Predictions of a model fitted to DFT (not simulated directly):

[ML-r2SCAN meta-GGA] Ti3Be–a-ZrO2 interface, with 4.5 interfacial O atoms per nm² (remark: a learned potential made the glass): work of separation with slabs frozen at the interface geometry = 4.09 J/m^2
[ML-r2SCAN meta-GGA] Sr3In2P4 (space group Pnnm): m_e* = 0.201 m0